Estimated by a model fitted to DFT

Q: What does surrogate hybrid DFT (HSE06) give for the Si-Ag pair (Si_i–Ag_Si) in diamond cubic Si (Fd-3m, #227)?
A: The pairing energy (positive means attraction) for (Ag_Si-Si_i)^0 formed from Ag_Si^0 + Si_i^0 is 3.09 eV.

Task: estimate the ML-hybrid DFT (HSE06) result for Ag on Si's site next to a vacancy of Si in 3C-SiC (F-43m).
Answer: pairing energy (positive means attraction) for (Ag_Si-Vac_Si)^- formed from Ag_Si^- + Vac_Si^0 1.36 eV

Q: What does ML-estimated hybrid DFT (HSE06) give for the O-As pair (O_i–As_Ga) in wurtzite GaN (P63mc, #186)?
A: The pairing energy (positive means attraction) for n-type limit, EF = Ec is 1 eV.

Q: What does ML-predicted hybrid DFT (HSE06) give for the Li-C pair (Li_i–C_Zr) in monoclinic ZrO2?
A: The pairing energy (positive means attraction) for neutral pair from neutral constituents is 2.27 eV.

Task: estimate the ML-estimated hybrid DFT (HSE06) result for Na on Hf's site next to interstitial Cu in monoclinic HfO2 (P21/c).
Answer: pairing energy (positive means attraction) for (Na_Hf-Cu_i)^2- formed from Na_Hf^3- + Cu_i^+ 1.4 eV

Q: What does surrogate hybrid DFT (HSE06) give for the Ti-Ca pair (Ti_In–Ca_In) in bixbyite In2O3 (Ia-3, #206)?
A: The pairing energy (positive means attraction) for n-type limit, EF = Ec is 0.57 eV.

Task: estimate the ML-hybrid DFT (HSE06) result for the H-N pair (H_i–N_Si) in zinc-blende Si0.5Ge0.5 (ordered alloy structure).
Answer: pairing energy (positive means attraction) for EF = Ev + Eg/2 1.71 eV

Q: What does ML-predicted hybrid DFT (HSE06) give for the O-Al pair (O_i–Al_In) in ZB InP?
A: The pairing energy (positive means attraction) for neutral pair from neutral constituents is 0.4 eV.

Q: What does estimated hybrid DFT (HSE06) give for the S-Na pair (S_O–Na_Sn) in tetragonal SnO?
A: The pairing energy (positive means attraction) for n-type limit, EF = Ec is 0.02 eV.

Task: estimate the ML-hybrid DFT (HSE06) result for the Na-Ba pair (Na_Ga–Ba_Ga) in β-Ga2O3 (C2/m, #12).
Answer: pairing energy (positive means attraction) for (Ba_Ga-Na_Ga)^2- formed from Ba_Ga^- + Na_Ga^- 0.51 eV

Q: What does ML-estimated hybrid DFT (HSE06) give for the Na-vacancy pair (Na_i–Vac_Si) in low quartz (SiO2)?
A: The pairing energy (positive means attraction) for (Vac_Si-Na_i)^+ formed from Vac_Si^0 + Na_i^+ is 0.27 eV.

Task: estimate the surrogate hybrid DFT (HSE06) result for Si on Ge's site next to Zn on Ge's site in rutile GeO2 (P42/mnm).
Answer: pairing energy (positive means attraction) for neutral pair from neutral constituents 0.33 eV

Q: What does ML-predicted hybrid DFT (HSE06) give for the O-C pair (O_F–C_F) in fluorite CaF2?
A: The pairing energy (positive means attraction) for (C_F-O_F)^4+ formed from C_F^4+ + O_F^0 is 4.84 eV.

Task: estimate the surrogate hybrid DFT (HSE06) result for the Na-Hf pair (Na_Ga–Hf_Ga) in zinc-blende GaP.
Answer: pairing energy (positive means attraction) for (Hf_Ga-Na_Ga)^- formed from Hf_Ga^+ + Na_Ga^2- 0.75 eV

Task: estimate the ML-estimated hybrid DFT (HSE06) result for the Na-Li pair (Na_i–Li_i) in rhombohedral perovskite LaAlO3.
Answer: pairing energy (positive means attraction) for (Li_i-Na_i)^2+ formed from Li_i^+ + Na_i^+ 0.01 eV

Task: estimate the surrogate hybrid DFT (HSE06) result for the Ni-Y pair (Ni_i–Y_Al) in corundum (Al2O3).
Answer: pairing energy (positive means attraction) for (Y_Al-Ni_i)^3+ formed from Y_Al^0 + Ni_i^3+ 0.31 eV

Task: estimate the ML-hybrid DFT (HSE06) result for Cl on O's site next to S on O's site in hexagonal La2O3 (P-3m1).
Answer: pairing energy (positive means attraction) for neutral pair from neutral constituents 0.32 eV

Q: What does ML-hybrid DFT (HSE06) give for the Cl-B pair (Cl_i–B_Ge) in diamond-cubic Ge (Fd-3m, #227)?
A: The pairing energy (positive means attraction) for neutral pair from neutral constituents is 1.3 eV.

Q: What does ML-predicted hybrid DFT (HSE06) give for the C-Zn pair (C_i–Zn_Hf) in ordered Hf0.5Zr0.5O2 (Pc, #7) (ordered alloy structure)?
A: The pairing energy (positive means attraction) for neutral pair from neutral constituents is 6.08 eV.

Q: What does ML-estimated hybrid DFT (HSE06) give for the vacancy-As pair (Vac_Se–As_W) in 2H-WSe2?
A: The pairing energy (positive means attraction) for (As_W-Vac_Se)^0 formed from As_W^0 + Vac_Se^0 is 0.66 eV.

Task: estimate the surrogate hybrid DFT (HSE06) result for Re on Ti's site next to Sc on Ti's site in tetragonal SrTiO3 (I4/mcm).
Answer: pairing energy (positive means attraction) for (Re_Ti-Sc_Ti)^2+ formed from Re_Ti^3+ + Sc_Ti^- 0.09 eV

Task: estimate the ML-estimated hybrid DFT (HSE06) result for the H-Ni pair (H_i–Ni_B) in h-BN.
Answer: pairing energy (positive means attraction) for (Ni_B-H_i)^2- formed from Ni_B^- + H_i^- 1.09 eV

Q: What does estimated hybrid DFT (HSE06) give for the C-Ti pair (C_i–Ti_Sn) in rutile SnO2?
A: The pairing energy (positive means attraction) for (Ti_Sn-C_i)^2+ formed from Ti_Sn^0 + C_i^2+ is 0.86 eV.

Q: What does ML-estimated hybrid DFT (HSE06) give for Re on Ga's site next to Te on As's site in zinc-blende GaAs (F-43m)?
A: The pairing energy (positive means attraction) for (Re_Ga-Te_As)^+ formed from Re_Ga^0 + Te_As^+ is 0.3 eV.